Surrogate-model predictions

{"formula": "bulk hexagonal BN", "case": "complex of one Hf atom in place of a host B atom and substitutional Cl on the N site at nearest-neighbour separation", "xc": "ML-estimated HSE06", "binding energy in the neutral charge state [eV]": 2.27}
{"formula": "3C-SiC", "case": "complex of an Al_Si substitution and germanium substituting for silicon", "xc": "surrogate HSE06", "binding energy (Fermi level at the conduction band's bottom) [eV]": -0.07}
{"formula": "alpha-quartz SiO2", "sg": "P3221", "case": "nearest-neighbor pair of a tin atom occupying a silicon site and calcium in place of one silicon atom", "xc": "ML-predicted HSE06", "binding energy of the 0 complex [eV]": 0.88}
{"formula": "monoclinic HfO2", "case": "missing hafnium atom beside substitutional silicon on the oxygen sublattice", "xc": "surrogate HSE06", "energy gain upon Si_O(+6) + v_Hf(-4) → Si_O–v_Hf(+2) [eV]": 8.07}
{"formula": "monoclinic ZrO2", "case": "Na_Zr-Cu_i pair", "xc": "estimated HSE06", "binding energy evaluated at the host's own trapped hole's level [eV]": -0.45}
{"formula": "zinc-blende ZnS", "case": "Mg on Zn's site next to interstitial O", "xc": "ML-estimated HSE06", "neutral binding energy [eV]": 0.38}
{"formula": "zinc-blende GaAs", "sg": "F-43m", "case": "interstitial lithium paired with a sodium atom at an interstitial site", "xc": "estimated HSE06", "binding energy when E_F lies at the conduction band's bottom [eV]": -0.05}
{"formula": "hexagonal GaN", "case": "substitutional In on the Ga site and Sn occupying one Ga site side by side", "xc": "ML-predicted HSE06", "defect-pair binding energy for In_Ga(0) + Sn_Ga(+1) → In_Ga–Sn_Ga(+1) [eV]": -0.02}